Approximate values from a learned model

According to ML-DFT (PBEsol), a monoclinic CoGa₃TiV₁₁(201̄) slab in Cm, No. 8 has a surface energy of 2.5 J/m2.
According to ML-r2SCAN meta-GGA, the (2-11) surface of C8H8Cl2O4S in P-1 has a surface energy of 0.1 J/m2.